Machine-learning estimates for real and hypothetical materials.

ML-r2SCAN+rVV10 run on amorphous Nb68Al26Ga6 oxide (remark: a learned potential made the glass) finished: Young's modulus = 79 GPa
ML-r2SCAN+rVV10 run on glassy tungsten gallium oxynitride (Ga/(W+Ga) = 0.4, N/(N+O) = 0.2) (remark: a learned potential made the glass) finished: Young's modulus = 64 GPa
ML-r²SCAN run on amorphous La75Ba25 (remark: a learned potential made the glass; the modulus is about 15% above a fully relaxed glass's) finished: Young's modulus = 21.7 GPa
ML-r2SCAN+rVV10 run on glassy Ti0.66Hf0.25W0.09O2.09 (remark: a learned potential made the glass) finished: Young's modulus = 117 GPa
ML-r2SCAN+rVV10 run on amorphous Si65N30C5 at 2.488 g/cm³ (remark: a learned potential made the glass) finished: Young's modulus = 157 GPa
ML-r2SCAN+rVV10 run on glassy Sn0.88Al0.12O1.94 (remark: a learned potential made the glass) finished: Young's modulus = 133 GPa
ML-r2SCAN+rVV10 run on glassy Ba0.54Al0.31Hf0.15O1.3 (remark: a learned potential made the glass) finished: Young's modulus = 59 GPa
ML-r2SCAN+rVV10 run on amorphous K51Ge49 oxide (remark: a learned potential made the glass) finished: Young's modulus = 32.2 GPa
ML-r2SCAN+rVV10 run on glassy As0.55Te0.28Sn0.13Sb0.04 (remark: a learned potential made the glass) finished: Young's modulus = 27.5 GPa
ML-r2SCAN+rVV10 run on glassy Sn0.49Ge0.38Te0.13 (remark: a learned potential made the glass) finished: Young's modulus = 49.0 GPa
ML-r2SCAN+rVV10 run on glassy Zr0.32Ge0.31Sn0.23Si0.14Ox (remark: a learned potential made the glass) finished: Young's modulus = 94 GPa
ML-r2SCAN+rVV10 run on amorphous Zn53Sn17Mo15W15 oxide (remark: a learned potential made the glass) finished: Young's modulus = 74 GPa